formula	symmetry	system	functional	median free path of the heat carriers [nm]
Ga2Rb3F9	P6_3/mmc	for T = 300 K	ML-r²SCAN	7
Gd2Ge2O7	P41212	at 300 K	ML-r²SCAN	41